# Predictions of a model fitted to DFT for materials that may not exist (not first-principles results)

## PbI₂(0001) on top of AgGaSe₂(101)
ML-r2SCAN+rVV10 with HSE06 band edges results
conduction offset (film less substrate): -0.09 eV

## La₂O₂Te(103) on top of SiC(110) (F4̄3m)
ML-r2SCAN+rVV10 with HSE06 band edges results
conduction offset (film less substrate): 0.87 eV

## AlTaO₄(010) on top of RbErS₂(0001)
ML-r2SCAN+rVV10 with HSE06 band edges results
remark: 4f levels left out
conduction offset (film less substrate): -2.36 eV

## La₂O₂Te(102) on top of ZrS₂(0001)
ML-r2SCAN+rVV10 with HSE06 band edges results
conduction offset (film less substrate): 2.22 eV

## ZnSiO₃(100) on top of PbZrO₃(011)
ML-r2SCAN+rVV10 with HSE06 band edges results
conduction offset (film less substrate): 0.42 eV

## P63mc ZnO(11-20) on I4/mmm Cs2HgO2(101)
ML-r2SCAN+rVV10 with HSE06 band edges results
conduction offset (film less substrate): -0.94 eV

## SrTiO₃(100) on top of InP(111)B
ML-r2SCAN+rVV10 with HSE06 band edges results
conduction offset (film less substrate): 0.06 eV

## Pmc21 AlInN2(010) [wurtzite (10-10)] on R-3m RbNdS2(10-11), fit 3
ML-r2SCAN+rVV10 with HSE06 band edges results
remark: 4f levels left out
conduction offset (film less substrate): -0.28 eV

## R-3c Al2O3(0001) on R3m MoSe2(0001)
ML-r2SCAN+rVV10 with HSE06 band edges results
conduction offset (film less substrate): 4.98 eV

## Pbcm PbO(100) on I-4 Cu2ZnSnS4(100)
ML-r2SCAN+rVV10 with HSE06 band edges results
conduction offset (film less substrate): 2.02 eV

## ZnTe(110) on top of AgCd₂GaS₄(110)
ML-r2SCAN+rVV10 with HSE06 band edges results
conduction offset (film less substrate): 0.81 eV

## ZrCl₂(0001) on top of BaMg₂Sb₂(0001)
ML-r2SCAN+rVV10 with HSE06 band edges results
conduction offset (film less substrate): -0.21 eV

## KTbS₂(101̄1) on top of CaMg₂N₂(0001)
ML-r2SCAN+rVV10 with HSE06 band edges results
remark: 4f levels left out
conduction offset (film less substrate): -1.81 eV

## V₂Se₉(110) on top of BaSrTi₂O₆(100) [perovskite (110)]
ML-r2SCAN+rVV10 with HSE06 band edges results
conduction offset (film less substrate): 0.26 eV

## Fm-3m Rb2S(111) on Pn-3m Ag2O(100)
ML-r2SCAN+rVV10 with HSE06 band edges results
conduction offset (film less substrate): 1.47 eV

## InP(100) on top of BaSnO₃(100), coincidence cell 2
ML-r2SCAN+rVV10 with HSE06 band edges results
conduction offset (film less substrate): 0.67 eV